Surrogate-model predictions

estimated r2SCAN+rVV10 gives a cubic SrTl(111)/tetragonal Ta$_{5}$Si$_{3}$(101) stack an interface separation energy of 2.12 J/m².
estimated r2SCAN+rVV10 predicts that Pm-3m VIr3(110) on Fm-3m KH(100) (remark: this method failed a lab check: work of separation) has an interface separation energy of 1.47 J/m².
estimated r2SCAN+rVV10 gives a hexagonal Ho(10$\bar{1}$0)/orthorhombic PdSi(011) stack an interface separation energy of 3.75 J/m².
estimated r2SCAN+rVV10 gives a hexagonal V$_{2}$AlC(10$\bar{1}$0)/hexagonal SrCuAs(10$\bar{1}$0) stack (remark: this method failed a lab check: work of separation) an interface separation energy of 0.94 J/m².
estimated r2SCAN+rVV10 predicts that a fcc Ag(100)/CrB-type NiB(111) stack has an interface separation energy of 2.31 J/m².
estimated r2SCAN+rVV10 gives a cubic CoAl(110)/monoclinic Al$_{2}$O$_{3}$(100) stack (remark: this method failed a lab check: work of separation) an interface separation energy of 0.53 J/m².
estimated r2SCAN+rVV10 gives a cubic CoSi$_{2}$(111)/rhombohedral InF$_{3}$(0001) stack (remark: this method failed a lab check: work of separation) an interface separation energy of 0.76 J/m².
estimated r2SCAN+rVV10 gives a hexagonal HfB$_{2}$(10$\bar{1}$1)/perovskite KMgH$_{3}$(110) stack (remark: this method failed a lab check: work of separation) an interface separation energy of 1.63 J/m².